- Cu3NbS4 (P-43m), (210) surface: ML-r2SCAN valence band maximum below the vacuum level 5.01 eV
- a-SiO<sub>2</sub>/TlMo interface: ML-r2SCAN (remark: a learned potential made the glass; this method failed a lab check) effective work function (EWF) 3.84 eV
- Y<sub>3</sub>In<sub>2</sub>N<sub>5</sub> (Pm, no. 6): ML-r2SCAN predicted energy gap 0.65 eV
- monolayer phosphorene on AuAl2(111): ML-r2SCAN+rVV10 with HSE06 band edges (remark: this method failed a lab check) Φ<sub>Bn</sub> 0.42 eV
- YbAuSi (P6<sub>3</sub>mc, no. 186): ML-r2SCAN electron-phonon resistivity at 300 K 37.9 micro-ohm cm
- 2L-ThTe<sub>3</sub>: ML-r2SCAN+rVV10 (remark: this method failed a lab check) work of adhesion (W<sub>ad</sub>) 0.294 J/m²
- amorphous Sb60Zr40 oxide: ML-r2SCAN+rVV10 (remark: a learned potential made the glass) formation energy per atom (E<sub>form</sub>) -2.30 eV/atom
- Sr<sub>3</sub>Ac<sub>2</sub>UN<sub>6</sub> (C2/m, no. 12), neutral N vacancy, N-rich: ML-r2SCAN ΔE<sub>f</sub> 2.67 eV
- K<sub>5</sub>Ti<sub>2</sub>Co<sub>5</sub>Pt<sub>3</sub>S<sub>15</sub> (P4<sub>2</sub>/nmc, no. 137): ML-r2SCAN predicted energy gap 0.64 eV
- (001)-oriented Mn<sub>2</sub>SH<sub>2</sub>F<sub>3</sub> surface (Pmmn, no. 59): ML-r2SCAN valence band maximum below the vacuum level 5.02 eV
- Li<sub>4</sub>Cd<sub>2</sub>Si<sub>3</sub>O<sub>10</sub> (C2/c, no. 15), at 300 K: ML-r2SCAN κ<sub>lat</sub> without phonon-isotope scattering 3.9 W/mK
- Au<sub>2</sub>NiAl (P4mm, no. 99): ML-r2SCAN compression modulus 158 GPa
- SrCuScSe<sub>3</sub> (P2<sub>1</sub>/m, no. 11), Sc-site Zr: ML-r2SCAN with HSE06 band edges (remark: further charges may be stable) ε(0/+) − E<sub>v</sub> 1.17 eV
- amorphous AlMgON (42.8 at.% Al, 4.8 at.% Mg, 19.4 at.% O and 33 at.% N): ML-r2SCAN+rVV10 (remark: a learned potential made the glass) mass density (ρ) 3.04 g/cm³
- TiBe2AlCu2AgSe7 (I-4): ML-r2SCAN predicted energy gap 1.09 eV
- Pd<sub>5</sub>InSe (P4/mmm, no. 123), indium–palladium anti-site defect pair, charge: 0: ML-r2SCAN energy cost of swapping two nearby atoms 1.68 eV
- BaWSeO5F2 (P21/c): ML-r2SCAN effective hole mass 3.8 m₀
- Sn(100)/ZnSnSb<sub>2</sub>(110) contact: ML-r2SCAN+rVV10 with HSE06 band edges (remark: this method failed a lab check) Φ<sub>Bn</sub> 0.32 eV
- (20-1)-oriented CsMgNb<sub>2</sub>WO<sub>9</sub> surface (P2/m, no. 10): ML-r2SCAN valence band maximum below the vacuum level 2.53 eV
- β-Al1.5In0.25Ga0.25O3/β-Al0.5In0.5GaO3 on β-Al0.5Ga1.5O3(010): an ML model of a dielectric-dependent hybrid + SOC (remark: this method failed a lab check) electron barrier from the first layer into the second layer -1.13 eV
- a-Ta<sub>2</sub>Zr<sub>2</sub>O<sub>9</sub> deposited on 1L-MoS<sub>2</sub>: ML-r2SCAN with hybrid band edges (remark: a learned potential made the glass; this method failed a lab check) electron barrier from the semiconductor into the insulator 1.42 eV
- In<sub>2</sub>Pd<sub>3</sub>Sb (P-3m1, no. 164), neutral In vacancy, In-rich: ML-r2SCAN ΔE<sub>f</sub> 0.77 eV
- amorphous Al64Si36 oxynitride with 15% N: ML-r2SCAN+rVV10 (remark: a learned potential made the glass) mass density (ρ) 2.91 g/cm³
- KLa<sub>2</sub>Fe<sub>16</sub>Sb<sub>11</sub> (R3m, no. 160): ML-r2SCAN modulus of elasticity in shear 28.7 GPa
- Sc<sub>2</sub>Ga<sub>2</sub>Ni<sub>2</sub>Pt<sub>3</sub> (I4/mmm, no. 139), neutral Ni vacancy, Ni-rich: ML-r2SCAN ΔE<sub>f</sub> 0.57 eV
- CaCdTe2 (I-42d), neutral Cd vacancy, Cd-rich: ML-r2SCAN+rVV10 ΔE<sub>f</sub> 3.09 eV
- ZrMo<sub>2</sub>(111)/In<sub>4</sub>Sn<sub>3</sub>O<sub>12</sub>(01-1) contact: ML-r2SCAN+rVV10 with HSE06 band edges (remark: this method failed a lab check) Φ<sub>Bn</sub> -0.70 eV
- amorphous B46Si29Al25 oxide: ML-r2SCAN+rVV10 (remark: a learned potential made the glass) mass density (ρ) 2.16 g/cm³
- amorphous Si61B28Mo11 oxynitride with 37% N: ML-r2SCAN+rVV10 (remark: a learned potential made the glass) tensile modulus 104 GPa
- Ba<sub>2</sub>CoN<sub>2</sub> (Cmce, no. 64), at 300 K: ML-r2SCAN κ<sub>lat</sub> without phonon-isotope scattering 2.01 W/mK
- CaSc2(AsO4)2(OH)2 (P21/c): ML-HSE06 high-frequency relative permittivity 3.09
- RbTe2O3 (Pmmm): ML-r2SCAN effective hole mass 1.06 m₀